Machine-learning estimates, not calculations

{"formula": "film of hexagonal Nd(0001) on oP10-CrB4(001)", "xc": "ML-r2SCAN+rVV10", "work of separation (WoS) [J/m²]": 3.4}
{"formula": "film of orthorhombic YGe3(001) on tetragonal NbAs(001)", "xc": "ML-r2SCAN+rVV10", "work of separation (WoS) [J/m²]": 3.3}
{"formula": "I4/m Ta4N5(100) on Fm-3m ThSe(100)", "xc": "ML-r2SCAN+rVV10", "work of separation (WoS) [J/m²]": 2.3}
{"formula": "film of CrB-type NiB(010) on hexagonal Ru(10-10)", "xc": "ML-r2SCAN+rVV10", "work of separation (WoS) [J/m²]": 4.3}
{"formula": "Ir(001) on TiSi2(010) (C54 structure)", "xc": "ML-r2SCAN+rVV10", "remark": "this method has passed no lab check, and failed one on pairs that react", "interfacial cleavage energy [J/m²]": 5.2}
{"formula": "P-3m1 Ni2In3(0001) on Pm-3m NbRh3(100)", "xc": "ML-r2SCAN+rVV10", "work of separation (WoS) [J/m²]": 3.1}
{"formula": "Ga(010) on RuO2(110) (rutile structure)", "xc": "ML-r2SCAN+rVV10", "remark": "this method has passed no lab check, and failed one on pairs that react", "interfacial cleavage energy [J/m²]": 2.2}
{"formula": "film of cubic TmMg(110) on fcc Rh(111)", "xc": "ML-r2SCAN+rVV10", "work of separation (WoS) [J/m²]": 4.5}
{"formula": "film of hexagonal WN(0001) on tetragonal CuAl2(211)", "xc": "ML-r2SCAN+rVV10", "work of separation (WoS) [J/m²]": 4.9}
{"formula": "film of fcc Ag(100) on wurtzite CuI(10-10)", "xc": "ML-r2SCAN+rVV10", "remark": "this method failed a lab check: work of separation", "work of separation (WoS) [J/m²]": 0.9}
{"formula": "film of chalcopyrite CuAlTe2(110) on tetragonal CdSnAs2(110)", "xc": "ML-r2SCAN+rVV10", "work of separation (WoS) [J/m²]": 1.2}
{"formula": "film of hexagonal Zr5Si3(10-10) on cubic ZnS(110)", "xc": "ML-r2SCAN+rVV10", "remark": "this method failed a lab check: work of separation", "work of separation (WoS) [J/m²]": 2.3}
{"formula": "I4/mmm BaO2(001) on Cmce BaSiN2(010)", "xc": "ML-r2SCAN+rVV10", "work of separation (WoS) [J/m²]": 0.6}
{"formula": "R-3m Bi2Te3(0001) on Pa-3 RuS2(100)", "xc": "ML-r2SCAN+rVV10", "work of separation (WoS) [J/m²]": 0.6}
{"formula": "film of cubic V3Sn(110) on ε-Cu15Si4(110)", "xc": "ML-r2SCAN+rVV10", "work of separation (WoS) [J/m²]": 4.6}
{"formula": "film of cubic RuAl(110) on chalcopyrite AgAlTe2(101)", "xc": "ML-r2SCAN+rVV10", "remark": "this method failed a lab check: work of separation", "work of separation (WoS) [J/m²]": 1.7}
{"formula": "film of orthorhombic Ag3Sn(001) on hexagonal Ti(10-10)", "xc": "ML-r2SCAN+rVV10", "work of separation (WoS) [J/m²]": 3.3}
{"formula": "film of orthorhombic ZrTe5(010) on hexagonal Sc5Ge3(0001)", "xc": "ML-r2SCAN+rVV10", "work of separation (WoS) [J/m²]": 1.7}
{"formula": "P42/mnm SnO2(101) on P4/mmm Ca3BN3(110)", "xc": "ML-r2SCAN+rVV10", "work of separation (WoS) [J/m²]": 1.4}
{"formula": "Fm-3m PtIn2(110) on Fd-3m LaRh2(110)", "xc": "ML-r2SCAN+rVV10", "work of separation (WoS) [J/m²]": 2.5}
{"formula": "film of hexagonal Nb2AlC(10-10) on tetragonal ZrH2(112)", "xc": "ML-r2SCAN+rVV10", "work of separation (WoS) [J/m²]": 1.7}
{"formula": "Fm-3m Ca(111) on Pm-3n W(100)", "xc": "ML-r2SCAN+rVV10", "work of separation (WoS) [J/m²]": 2.6}
{"formula": "film of cubic Co2MnSi(111) on hexagonal K3Sb(0001)", "xc": "ML-r2SCAN+rVV10", "remark": "this method failed a lab check: work of separation", "work of separation (WoS) [J/m²]": 1}
{"formula": "Pd2Si(10−11)–La(111) interface", "xc": "ML-r2SCAN+rVV10", "remark": "this method has passed no lab check, and failed one on pairs that react", "interfacial cleavage energy [J/m²]": 3}
{"formula": "film of orthorhombic Ir2Si(010) on cubic Fe(110)", "xc": "ML-r2SCAN+rVV10", "work of separation (WoS) [J/m²]": 4.6}
{"formula": "film of columbite CaNb2O6(100) on orthorhombic Ge2ON2(100)", "xc": "ML-r2SCAN+rVV10", "work of separation (WoS) [J/m²]": 1.6}
{"formula": "film of L21 Co2FeAl(111) on zircon-type ZrSiO4(100)", "xc": "ML-r2SCAN+rVV10", "remark": "this method failed a lab check: work of separation", "work of separation (WoS) [J/m²]": 1.3}
{"formula": "R-3m Bi2Te2S(0001) on P63mc GaN(10-10)", "xc": "ML-r2SCAN+rVV10", "work of separation (WoS) [J/m²]": 0.4}
{"formula": "film of fcc Ac(100) on tetragonal Cr5B3(001)", "xc": "ML-r2SCAN+rVV10", "work of separation (WoS) [J/m²]": 3.5}
{"formula": "film of L10 NbIr(100) on orthorhombic CaTi2O4(001)", "xc": "ML-r2SCAN+rVV10", "work of separation (WoS) [J/m²]": 2.5}
{"formula": "film of hexagonal Ti2InN(0001) on tetragonal TiH2(101)", "xc": "ML-r2SCAN+rVV10", "work of separation (WoS) [J/m²]": 4}
{"formula": "film of tetragonal Ir3Si(001) on orthorhombic ZrGe2(010)", "xc": "ML-r2SCAN+rVV10", "work of separation (WoS) [J/m²]": 5.3}